Learned estimates of DFT results for known or invented materials (not calculations)

Ba3C6Ca2N12Na2Sr3 [R-3m]; ML-HSE06; predicted energy band gap: 2.17 eV
film of a-Al0.9Ta0.1O1.6 on GaN; ML-r2SCAN with hybrid band edges (remark: a learned potential made the glass; this method failed a lab check); conduction band offset (Al0.9Ta0.1O1.6 relative to GaN): 2.61 eV
Ca6Si5N2 [Pmmn]; ML-r2SCAN; plasma frequency ωp: 2.05 eV
AgInSiSe4 [I-4]; ML-HSE06; ε∞: 6.37
BeN2Sn2 [Pm], (121) facet; ML-r2SCAN+rVV10; specific surface energy: 0.81 J/m2
BaTiO3/PbHfO3 heterojunction on a (001) SrTiO3 substrate; an ML model of a dielectric-dependent hybrid with spin–orbit coupling (remark: this method failed a lab check); band offset CBM(PbHfO3) − CBM(BaTiO3): 0.35 eV
Rh3ScY2 [R-3m], (02-21) facet; ML-r2SCAN; specific surface energy: 1.58 J/m2
NiLaFe glass (atomic ratio Ni:La:Fe = 56:26:18); ML-r2SCAN (remark: a learned potential made the glass); energy of formation ΔEf: -0.12 eV/atom
Be2CsH5 [P4_132]; ML-r2SCAN; me*: 1.21 m_e
Ga4PtZn [Aea2]; ML-r2SCAN; bulk modulus K: 96 GPa
Bi2IrO8Pd3 [P-1]; ML-HSE06; predicted energy band gap: 0.13 eV
CaGe2MgNi [I-4m2]; ML-r2SCAN; predicted energy band gap: 0.00 eV
C6H11O5N [P1]; ML-r2SCAN+rVV10, averaged at 300 K; mean hole effective mass mh*: 7.7 m_e
Ge23SiO48 [C2], (001) surface, from the bulk band edges; ML-r2SCAN; valence band maximum below the vacuum level: 9.04 eV
amorphous Si27.1Ba6.8Hf1.9B1.9O51.7N10.6; ML-r2SCAN+rVV10 (remark: a learned potential made the glass); energy of formation ΔEf: -2.72 eV/atom
Er3O2F5 [Pnma]; ML-r2SCAN (remark: without LO-TO splitting); ω_max(Γ): 613 cm⁻¹
Ge3La3Ni4PdZr9 [P3m1]; ML-revTPSS; predicted energy band gap: 0.00 eV
Ca in Co at 600 K; ML-r2SCAN; free energy of grain boundary segregation: -1.49 eV
film of Al3Sc(111) on ZrO2(210) (polar orthorhombic hafnia type); ML-r2SCAN+rVV10 with HSE06 band edges; n-type Schottky barrier: 1.42 eV
LuTe2 [Pnnm], temperature: 300; ML-r2SCAN+rVV10; direction-averaged phonon thermal conductivity of the isotopically pure crystal at 300 K from the Boltzmann transport equation with r2SCAN: 2.59 W/(m K)
ZnSe/Hg0.125Mg0.875S on Ge(001); ML-HSE06 with spin–orbit coupling (remark: this method failed a lab check); band offset VBM(ZnSe) − VBM(Hg0.125Mg0.875S): 1.19 eV
Si(001)/RhSn interface; ML-r2SCAN; interfacial energy σ: 0.28 J/m2
Al4Ge9O26Si [P-1]; ML-r2SCAN+rVV10; me*: 0.36 m_e
VF4 homobilayer; ML-r2SCAN+rVV10 (remark: this method failed a lab check); work of separation: 0.268 J/m2